Machine-learning estimates, not calculations

According to ML-r²SCAN+rVV10, Sc4C3(110) [I-43d]/BN(110) [F-43m] has a work of separation of 2.08 J/m².

According to ML-r²SCAN+rVV10, Ni(111) [Fm-3m]/MgAg(110) [Pm-3m] has a work of separation of 2.98 J/m².

According to ML-r²SCAN+rVV10, TiSi2(001) [Fddd]/Ba2ZnN2(001) [I4/mmm] (remark: this method failed a lab check: work of separation) has a work of separation of 1.45 J/m².

At the ML-r²SCAN+rVV10 level, Be(0001) on LiYF4(112) (scheelite structure) (remark: this method failed a lab check: a work of adhesion's change between two substrates) shows a work of separation of 0.61 J/m².